These calculated values have been blurred a little, so none is exact.

The value we adopt for the approximate PBE0 binding energy (positive if they attract) (B_Mg(-1) + N_O(-1) → B_Mg–N_O(-2)) of B at the Mg position neighboring N at the O position in periclase (MgO) is about 1.54 eV.
The approximate HSE06 hybrid DFT number for the binding energy (positive if they attract) (v_Si(-2) + O_i(0) → v_Si–O_i(-2)) of a vacant Si site neighboring an O interstitial in zinc-blende Si0.5Ge0.5 (an ordered alloy) (remark: v_Si–O_i(-2) can rearrange into a lower defect) is about 1.2 eV.
The approximate r2SCAN meta-GGA number for the binding energy (positive if they attract) (F_O(+1) + Sr_Zr(-2) → F_O–Sr_Zr(-1)) of F at the O position neighboring Sr at the Zr position in monoclinic ZrO2 (P21/c, #14) is about 0.8 eV.
Modelling substitutional Ga neighboring a C interstitial in Si-I with approximate HSE06 hybrid DFT, one finds that the binding energy (positive if they attract) (Fermi level at the conduction band's bottom) is 0.2 eV.
If approximate PBE0 is used for Si on N's site next to interstitial O in β-Si3N4 (P63/m) (remark: Si_N–O_i(+3) can rearrange into a lower defect; the host may rearrange around Si_N–O_i(+3); Si_N–O_i can rearrange into a lower defect), the resulting binding energy (positive if they attract) (Si_N(+2) + O_i(+1) → Si_N–O_i(+3)) is 5.0 eV.
Note on C at the N position neighboring Mg at the Al position in wurtzite AlN: binding energy (positive if they attract) (Fermi level at the conduction band's bottom) with approximate HSE06 hybrid DFT is about -1.1 eV.
If approximate HSE06 hybrid DFT is used for Al at the Hf position neighboring N at the O position in polar orthorhombic HfO2 (Pca21, #29), the resulting binding energy (positive if they attract) (Fermi level at mid-gap) is about -0.2 eV.
Modelling Al at the Si position neighboring Si on the Hf site in hafnon (HfSiO4) (remark: Al_Si–Si_Hf can rearrange into a lower defect) with approximate PBE0, one finds that the binding energy (positive if they attract) (Al_Si(0) + Si_Hf(0) → Al_Si–Si_Hf(0)) is about 1.13 eV.
Modelling N at the O position neighboring a vacant Sc site in C-type Sc2O3 with approximate PBE0, one finds that the binding energy (positive if they attract) (N_O(0) + v_Sc(-3) → N_O–v_Sc(-3)) is about -0.11 eV.
Based on approximate HSE06 hybrid DFT, the binding energy (positive if they attract) (Fermi level at mid-gap) for Cl at the S position neighboring a vacant S site in cubic ZnS is estimated at about 0.0 eV.
The approximate HSE06 hybrid DFT result for the binding energy (positive if they attract) (Fermi level at the conduction band's bottom) of Ge at the Al position neighboring a H interstitial in alpha-Al2O3 (R-3c, #167) (remark: some electrons of Ge_Al(-3) may be the host's own) is about 0.5 eV.
With the approximate r2SCAN meta-GGA functional, the binding energy (positive if they attract) (In_Zn(+1) + Si_Zn(+2) → In_Zn–Si_Zn(+3)) for In at the Zn position neighboring Si at the Zn position in wurtzite ZnO (P63mc, #186) works out to -0.64 eV.
Applied to In at the Hf position neighboring Si at the Hf position in monoclinic HfO2 (P21/c, #14) (remark: some electrons of In_Hf–Si_Hf(-2) may be the host's own), approximate HSE06 hybrid DFT gives the binding energy (positive if they attract) (In_Hf(-1) + Si_Hf(-1) → In_Hf–Si_Hf(-2)) as about 0.20 eV.
